Output of a DFT surrogate for materials that may not exist (not first-principles results):

When CuMn5(PO4)6 (Cm, #8) is calculated with ML-r²SCAN+U, the formation energy with SOC is -2.18 eV per atom.
When La4Ni3Bi8 (P-4m2, #115) is calculated with ML-r²SCAN+rVV10, the formation energy with SOC is -0.68 eV per atom.
We ran ML-r2SCAN on Nd2Y5Sn (Cmcm, #63) and found that its formation energy with SOC is -0.24 eV per atom.
When CuHfO3 (P-1, #2) is calculated with ML-r2SCAN, the formation energy with SOC is -2.49 eV per atom.